Task: estimate the ML-revTPSS result for Sc2Ag3Si2 [Pbam, orthorhombic].
Answer: volume 17.4 Å³/atom